# Predictions of a model fitted to DFT for known or invented materials (not simulated directly)

[ML-DD-r²SCANH with spin-orbit coupling] lithium tetrachlorogallate (I-4, tetragonal): excess of the least direct gap over the band gap by DD-r2SCANH = 0.009 eV